## ScNbO4 (space group I41/a), (101) surface
ML-r2SCAN results
IP: 6.78 eV